Properties predicted by machine learning (not simulated directly)

Compound & Symmetry & Case & Theory & Remark & (0/−) charge transition level above the VBM [eV] \\
\hline
BaZnF4 & No. 36 & S_F defect & ML-HSE06 & further charges may be stable & 2.90 \\
C6H8N4 & No. 33 & N_H defect & ML-HSE06 & further charges may be stable & 4.11 \\